Approximate values from a learned model for possibly hypothetical materials (not simulated directly).

## tetragonal ThRuRb$_5$ in P4/mmm
ML-r2SCAN results
electrical resistivity at 300 K: 32.6 μΩ·cm

## Co(0001) on LaInO3(010) (orthorhombic perovskite structure)
ML-r2SCAN+rVV10 with HSE06 band edges results
n-type barrier height: 1.77 eV

## triclinic BaGa$_2$(P$_2$O$_7$)$_2$ in P$\bar{1}$
ML-r2SCAN results
ε$_∞$: 2.75

## junction between Al$_{0.3125}$Ga$_{0.6875}$N and In$_{0.0625}$Al$_{0.9375}$N grown on Al$_{0.5}$Ga$_{0.5}$N(0001)
ML-HSE06 + spin-orbit coupling results
remark: this method failed a lab check
CBO (In$_{0.0625}$Al$_{0.9375}$N relative to Al$_{0.3125}$Ga$_{0.6875}$N): 0.62 eV

## I4/mmm In(101) on Fm-3m Ba2MgWO6(100)
ML-r2SCAN+rVV10 with HSE06 band edges results
remark: this method failed a lab check
n-type barrier height: 0.65 eV

## orthorhombic SrGa$_2$Te$_4$(110)/cubic Ge(100) interface, coincidence cell 3
ML-r2SCAN+rVV10 results
remark: this method failed a lab check
W$_{sep}$: 0.86 J m⁻²

## triclinic AsTe$_4$O$_{12}$ in P1
ML-r2SCAN results
average electron effective mass: 1.83 m_e

## tetragonal MgIn$_3$ (211) in P4/nbm
ML-r2SCAN+rVV10 results
electron work function: 3.95 eV

## SnP4O12 in C2/c
ML-r2SCAN results
average electron effective mass: 0.82 m_e

## AuGa in P63/mmc, Au migration by the vacancy mechanism, path: the easiest
ML-r2SCAN on a learned potential's paths results
migration barrier: 0.66 eV

## hexagonal Pd$_2$Si(10$\bar{1}$0)/delafossite CuCrO$_2$(1$\bar{1}$02) Schottky contact
ML-r2SCAN+rVV10 with HSE06 band edges results
remark: this method failed a lab check
n-type barrier height: 1.81 eV

## tetragonal Zr$_3$Al$_3$Ge$_4$Pd$_6$Pt$_2$ in P4/mmm
ML-r2SCAN results
G-modulus: 57 GPa